Approximate values: calculated results with some random noise added.

In this work, the association energy (positive if bound) for neutral pair from neutral constituents for the zirconium–germanium complex (Zr_Al–Ge_Al) in AlN at the approximate DFT-HSE06 level is 0.97 eV.
Within the approximate DFT-HSE06 approximation, the association energy (positive if bound) for Fermi energy at the conduction band edge for B on Ga's site next to Cu on Ga's site in zinc-blende GaAs (F-43m) takes the value about 0.1 eV.
Approximate DFT-r2SCAN predicts the segregation energy E_seg from the In0.5Al0.5As interior for In0.5Al0.5As on (001) In0.5Ga0.5As with P substitution for As at the interface (1.44×10¹⁴ cm⁻²) to be 0.03 eV.
In the case of zinc sulfide (001) with a scandium antimonide overlayer (remark: this method failed its lab check), the Schottky barrier to the valence band from approximate r2SCAN with HSE06 band edges is 2.13 eV.
The predicted work of separation for Sm2O2Se(01-11) with a thulium(0001) overlayer (remark: this method failed a lab check: work of separation), using approximate r2SCAN+rVV10, is about 1.2 J/m2.
Approximate r2SCAN with HSE06 band edges predicts the Schottky barrier to the conduction band for gallium nitride (10-10) with a zirconium carbide overlayer (remark: this method failed its lab check) to be about 1.16 eV.
The approximate DFT-r2SCAN energy barrier for migration within the (0 0 1) plane for H_i migration in hexagonal BN (P63/mmc, -1 charge state) is about 0.51 eV.
The approximate r2SCAN+rVV10 with HSE06 band edges functional places the valence band offset Ev(PtTeS) − Ev(SnSe2) for a vertical tin diselenide/PtTeS heterostructure of monolayers (remark: this method failed a lab check: barrier for holes) at 0.5 eV.
Checked the approximate DFT-r2SCAN partitioning energy (bulk In0.5Ga0.5P minus bulk GaAs) for Be in place of Ga or In at the interface of In0.5Ga0.5P on GaAs(001) (1.56×10¹⁴ per cm²) and got 0.1 eV.
The value we adopt for the approximate DFT-HSE06 association energy (positive if bound) for v_Hf′′ + H_i• → (v_Hf-H_i)′ of the hydrogen–vacancy complex (H_i–v_Hf) in monoclinic HfO2 (remark: the host may rearrange around v_Hf(-2)) is 2.20 eV.
For reference, the approximate DFT-r2SCAN segregation energy E_seg from the In0.5Ga0.5P interior for interfacial Mg occupying Ga or In lattice sites in the In0.5Ga0.5P/GaAs(001) heterostructure (1.56×10¹⁴ cm⁻²) is -0.12 eV.
For the hafnium–carbon complex (Hf_In–C_O) in cubic In2O3 (remark: the host may rearrange around C_O–Hf_In(+5); C_O–Hf_In(+5) may not be converged), the approximate DFT-HSE06 metastable (6+/5+) transition level below the conduction band is about 2.42 eV.
In this work, the association energy (positive if bound) for neutral pair from neutral constituents for the hydrogen–vacancy complex (H_i–v_La) in rhombohedral LaAlO3 (R-3c) (remark: the host may rearrange around v_La–H_i(0)) at the approximate DFT-HSE06 level is 6.34 eV.
Evaluating the energy of segregation from the bulk for the S impurity occupying Si site 3 in layer 4 of an amorphous Ti0.50(Si,Ge)0.50 contact to Si0.5Ge0.5 (2 Ge and 2 Si neighbors, wide sample 3) with approximate r2SCAN (VASP, relaxed) gives -1.0 eV.
With exchange and correlation described by approximate r2SCAN with hybrid band edges, the valence band offset (barrier for holes) for a-Ga0.8Al0.2O1.5 on top of single-layer molybdenum ditelluride (remark: a learned potential made the glass; this method failed its lab check) is 4.0 eV.
System: the sulfur–niobium complex (S_O–Nb_Hf) in monoclinic HfO2 (remark: a level of Nb_Hf–S_O may be missing); functional: approximate DFT-r2SCAN; (3+/+) transition level above the valence band: 0.83 eV.
